Machine-learning estimates, not calculations

ML-estimated r2SCAN+rVV10 run on cubic HfN (100)/orthorhombic Ag2GeO3 (001) interface (remark: this method failed a lab check: work of separation) finished: work of separation = 2.43 J/m²
ML-estimated r2SCAN+rVV10 run on hexagonal Pt2Si3 (10-10)/orthorhombic Sr3As4 (110) interface (remark: this method failed a lab check: work of separation) finished: work of separation = 1.19 J/m²
ML-estimated r2SCAN+rVV10 run on hexagonal Be (0001)/cubic PbSe (110) interface (remark: this method failed a lab check: work of separation) finished: work of separation = 0.8 J/m²
ML-estimated r2SCAN+rVV10 run on hexagonal Hf5Ge3 (0001)/body-centered cubic Ta (111) interface finished: work of separation = 4.81 J/m²